Estimated by a model fitted to DFT

According to surrogate r²SCAN+rVV10, P-3m1 SrMg2Bi2(0001) on Fd-3m C(111) has an ideal work of separation of 1.73 J/m2.
At the surrogate r²SCAN+rVV10 level, P-3m1 HfTe2(0001) on P42/mnm TiO2(100) (remark: this method failed a lab check: work of separation) shows an ideal work of separation of 0.25 J/m2.
According to surrogate r²SCAN+rVV10, Ru(10-11) (P6_3/mmc)/RbLuSe2(0001) (R-3m) (remark: this method failed a lab check: work of separation) has an ideal work of separation of 0.48 J/m2.
At the surrogate r²SCAN+rVV10 level, P6/mmm LaCu2(0001) on Pnma TiSi(001) shows an ideal work of separation of 2.85 J/m2.